A fitted model's guesses for known or invented materials (not first-principles results).

crystal  space group  theory  remark  predicted band gap with spin-orbit coupling [eV]
Cs2NaSbS4  I-4, tetragonal  ML-DFT-HSE06  -  3.32
Na2CdS2  I4/mmm  ML-r2SCAN+rVV10  -  1.82
CsNaSi2  I-42d, tetragonal  ML-r2SCAN+rVV10  -  1.62
ThHSeI  R3m, rhombohedral  ML-DFT-HSE06  -  3.16
CsLi3Cd4Cl12  Pm, monoclinic  ML-DFT-HSE06  -  4.69
Al4In6S15  Imma  ML-DFT-HSE06  -  1.88
La4Sb2O9  P1, triclinic  ML-DFT-r2SCAN  -  2.82
BaIr3Ga2  P3m1, trigonal  ML-DFT-r2SCAN  -  0.00
Sc8Si7Ag8As  Immm  ML-DFT-r2SCAN  -  0.00
AgIn5Te4Se4  P-42m, tetragonal  ML-DFT-HSE06  -  0.88
CoCu  Fm-3m  ML-DFT-r2SCAN  -  0.01
Ca3Fe2Co2O12  P1, triclinic  ML-r2SCAN+U  -  0.04
La2AuSi  P2_1/m, monoclinic  ML-DFT-r2SCAN  -  0.00
BaPd2Al2  P4/nmm, tetragonal  ML-DFT-r2SCAN  -  0.00
Cd2Mn4(NH2)3F9  P2_1, monoclinic  ML-DFT-HSE06  -  3.28
AlNb3O9  C2/c, monoclinic  ML-DFT-HSE06  -  4.89
Hf5SiRu6  Immm, orthorhombic  ML-DFT-r2SCAN  -  0.00
Zn3InGaAg2Te7  I-4  ML-DFT-HSE06  -  1.24
RhPtZnPd  F-43m, cubic  ML-DFT-r2SCAN  -  0.00
ScAgSn  P6_3mc, hexagonal  ML-DFT-HSE06  -  0.00
RuSiON5H12F7  Pc, monoclinic  ML-DFT-r2SCAN  -  2.87
HfMg2Pd4As4  Pm, monoclinic  ML-DFT-r2SCAN  -  0.00
Na4Os2I4Br6O  F-43m, cubic  ML-DFT-HSE06  -  1.10
Sr7SnSe12O32  Cm, monoclinic  ML-DFT-HSE06  -  4.76
YAlI6  P-1, triclinic  ML-r2SCAN+rVV10  -  2.55
Hf2Sn4Ta2O13  P1, triclinic  ML-GW (G0W0 from r2SCAN)  -  2.88
Y2MgSnTe5  Cmc21  ML-r2SCAN+rVV10  -  0.59
RhPd2Ga  Cmcm, orthorhombic  ML-DFT-r2SCAN  -  0.00
Sr4Ho6O13  Amm2  ML-DFT-HSE06  4f levels left out  4.56
K4RuO5  C2, monoclinic  ML-GW (G0W0 from r2SCAN)  -  2.69
LiSeS3  P-1, triclinic  ML-DFT-HSE06  -  2.34
calcium magnesium silicide (CaMgSi)  F-43m, cubic  ML-DFT-HSE06  -  0.71